A fitted model's guesses for known or invented materials (not simulated directly):

ML-DFT-r2SCAN gives BiGaPd6 [P4/mmm] a lightness (L*) of 85.3. ML-r2SCAN, against HSE06's band edges gives interstitial Na in GaSiAsO5 [C2/c] a deepest defect energy level (above the VBM or below the CBM, whichever is closer) of 1.44 eV. ML-DFT-r2SCAN gives B2Pd5Rh5 [F-43m] a reflectance at a wavelength of 550 nm of 66.4 %. ML-r2SCAN + spin-orbit coupling gives C16H12Cl2O4PbS [P-1] a valence-band linear Rashba/Dresselhaus spin-splitting coefficient of 0.0000 eV Å. ML-DFT-r2SCAN gives Si3Sn2Y [C2/m] a solar energy absorption of an opaque layer of 40.9 %. ML-r2SCAN+rVV10 shifted to the HSE06 gap predicts that C14Cu9ClSe2 [P21] has a direct absorption onset at α = 1 μm⁻¹ of 1.74 eV. ML-DFT-r2SCAN predicts that Ba2Bi3Ga [Pmm2] has a luminous transmittance T_lum for a 10 nm thin film of 31.2 %. ML-SCAN predicts that FeN2Ti [P2/c] has an E(lowest non-FM order) − E(FM) of -36 meV per magnetic atom. ML-DFT-r2SCAN predicts that Ca10Mg5Zr3 [F-43m] has a bulk modulus B of 28 GPa. ML-r2SCAN+rVV10 shifted to the HSE06 gap predicts that Br9Sc2Tb [R-3] has a 589 nm absorption coefficient due to k-conserving transitions of 0.0 per μm. ML-DFT-r2SCAN predicts that Ag2CdSe4Si [Pmn2_1] (at 300 K) has a lattice thermal diffusivity of 0.320 mm²/s. ML-r2SCAN + spin-orbit coupling predicts that Ag4Ga3O32S8Sb [C2/m] has a r2SCAN+SOC band gap of 3.00 eV.